# Properties predicted by machine learning for materials that may not exist

We ran ML-r2SCAN on CuSbTe [Cm, no. 8] and found that its plasma energy ħω_p is 2.36 eV.